{"formula": "IrAsS", "sg": "P213, #198", "xc": "ML-r²SCAN", "maximum longitudinal piezoelectric strain constant [pC/N]": 0.3}
{"formula": "Ga3Sc2EuB2O12", "sg": "C2, #5", "xc": "ML-r²SCAN and HSE06", "maximum longitudinal piezoelectric strain constant [pC/N]": 15.5}
{"formula": "SrFeMgF6 (strontium iron magnesium fluoride)", "sg": "C2, #5", "xc": "ML-r²SCAN+U and HSE06", "maximum longitudinal piezoelectric strain constant [pC/N]": 2.8}
{"formula": "SrYFeCrO6", "sg": "Pc", "xc": "ML-r²SCAN+U and HSE06", "maximum longitudinal piezoelectric strain constant [pC/N]": 3.6}
{"formula": "Ba3Mg3TeO14P2", "sg": "P321, #150", "xc": "ML-r²SCAN", "maximum longitudinal piezoelectric strain constant [pC/N]": 7.6}
{"formula": "Mg2Be3As4P6", "sg": "P43212", "xc": "ML-r²SCAN", "maximum longitudinal piezoelectric strain constant [pC/N]": 0.6}
{"formula": "CdNa2Ge2S6", "sg": "Cc, #9", "xc": "ML-r²SCAN", "maximum longitudinal piezoelectric strain constant [pC/N]": 15.9}
{"formula": "Ca9(OH)16Te·H2O", "sg": "Cm, #8", "xc": "ML-r²SCAN", "maximum longitudinal piezoelectric strain constant [pC/N]": 7.9}
{"formula": "V4Mn2ZrGeO16", "sg": "I-4m2, #119", "xc": "ML-r²SCAN", "maximum longitudinal piezoelectric strain constant [pC/N]": 1.7}
{"formula": "BaAg2HfTe4 (barium silver hafnium telluride)", "sg": "I222, #23", "xc": "ML-r²SCAN+rVV10 and r²SCAN", "maximum longitudinal piezoelectric strain constant [pC/N]": 11.1}
{"formula": "NbOI3", "sg": "C2", "xc": "ML-r²SCAN+rVV10 and r²SCAN", "maximum longitudinal piezoelectric strain constant [pC/N]": 47.0}
{"formula": "Nb2Ni2GaSb (niobium nickel gallium antimonide)", "sg": "I-42d, #122", "xc": "ML-r²SCAN", "maximum longitudinal piezoelectric strain constant [pC/N]": 1.9}
{"formula": "MnTeSbO6", "sg": "P42nm, #102", "xc": "ML-r²SCAN+U and HSE06", "maximum longitudinal piezoelectric strain constant [pC/N]": 1.1}
{"formula": "CuNiSn2Mo2O12", "sg": "P42nm", "xc": "ML-r²SCAN+U and HSE06", "maximum longitudinal piezoelectric strain constant [pC/N]": 1.8}
{"formula": "Cs2CaCdP2 (cesium calcium cadmium phosphide)", "sg": "P-4m2, #115", "xc": "ML-r²SCAN+rVV10 and r²SCAN", "maximum longitudinal piezoelectric strain constant [pC/N]": 2.9}
{"formula": "CsFeTe2 (cesium iron telluride)", "sg": "I-4m2, #119", "xc": "ML-r²SCAN+U and PBEsol+U", "maximum longitudinal piezoelectric strain constant [pC/N]": 2.7}
{"formula": "Ga8Fe2O5(PO4)4", "sg": "C2", "xc": "ML-r²SCAN+U and HSE06", "maximum longitudinal piezoelectric strain constant [pC/N]": 3.6}
{"formula": "CdGeSbP", "sg": "Cc", "xc": "ML-r²SCAN", "maximum longitudinal piezoelectric strain constant [pC/N]": 1.3}
{"formula": "Bi3Sb5O12", "sg": "I-43m", "xc": "ML-r²SCAN", "maximum longitudinal piezoelectric strain constant [pC/N]": 5.4}
{"formula": "Cd14SnSe16 (cadmium tin selenide)", "sg": "Pma2, #28", "xc": "ML-r²SCAN+rVV10 and r²SCAN", "maximum longitudinal piezoelectric strain constant [pC/N]": 7.3}
{"formula": "NdNaSiSe4", "sg": "P21, #4", "xc": "ML-r²SCAN+rVV10 and r²SCAN", "maximum longitudinal piezoelectric strain constant [pC/N]": 17.0}
{"formula": "MoSrTeO6", "sg": "C2, #5", "xc": "ML-r²SCAN and HSE06", "maximum longitudinal piezoelectric strain constant [pC/N]": 13.1}
{"formula": "Cu6SiWS8", "sg": "F-43m", "xc": "ML-r²SCAN", "maximum longitudinal piezoelectric strain constant [pC/N]": 0.9}
{"formula": "Sr6SiMo2O14", "sg": "P1, #1", "xc": "ML-r²SCAN", "maximum longitudinal piezoelectric strain constant [pC/N]": 8.3}